Neural-network predictions for materials that may not exist:

When CaIn$_{6}$Ni$_{4}$ [P$\bar{6}$m2, hexagonal] is calculated with ML-DFT-r2SCAN, the bulk modulus B is 90 GPa. We ran ML-DFT-r2SCAN on Hf$_{3}$Ti$_{2}$Zn$_{7}$ [R$\bar{3}$m, rhombohedral] and found that its bulk modulus B is 120 GPa. When NiRuScZn [Pmmm, orthorhombic] is calculated with ML-DFT-r2SCAN, the bulk modulus B is 158 GPa. When S$_{15}$Y$_{17}$ [Pm$\bar{3}$m, cubic] is calculated with ML-DFT-r2SCAN, the bulk modulus B is 90 GPa. We ran ML-r²SCAN+U on Cs4MnV2As2O10 [P21] and found that its bulk modulus B is 29 GPa. When Pd$_{3}$Sc$_{2}$Si$_{5}$ [Ibam, orthorhombic] is calculated with ML-DFT-r2SCAN, the bulk modulus B is 137 GPa. We ran ML-DFT-r2SCAN on Zr4Nb3CrPt3W [Cm] and found that its bulk modulus B is 173 GPa. We ran ML-DFT-r2SCAN on AsC$_{3}$Sc$_{6}$ [P2$_{1}$/m, monoclinic] and found that its bulk modulus B is 106 GPa.